# Output of a DFT surrogate for materials that may not exist (not calculations)

[ML-r2SCAN+U] molybdenum(III) fluoride (R-3c), (0001) facet, from the bulk band edges: ionization energy = 7.38 eV
[ML-r2SCAN] Cu2InRh3O8 (R3m): E_form = -0.99 eV/atom
[ML-HSE06] Sr2BiIrO6 (P2_1/c): predicted electronic band gap = 0.99 eV
[ML-r2SCAN] Al(S) alloy at 800 K: grain-boundary segregation free energy ΔG_seg = -1.03 eV